# Surrogate-model predictions for possibly hypothetical materials

crystal; space group; functional; vibrational free energy (1000 K) [meV/atom]
Mn5Sb8; #160; ML-r²SCAN; -476
La6Si2Sb; #71; ML-r²SCAN; -504
K2MnF6; #198; ML-r2SCAN+U; -311
H3VO4; #14; ML-r2SCAN+rVV10; -48
Li3AsSe3; P213; ML-r2SCAN+rVV10; -394
V16Se15S; #42; ML-r2SCAN+rVV10; -356
HfFeAl2; #216; ML-r²SCAN; -329
Ca4GdO(BO3)3; #8; ML-r²SCAN; -177
GeTe; #36; ML-r2SCAN+rVV10; -497
KMnAs; P4/nmm; ML-r2SCAN+rVV10; -423
Mn7O5F11; #40; ML-r2SCAN+U; -234
PbCu2CoF8; #9; ML-r²SCAN; -337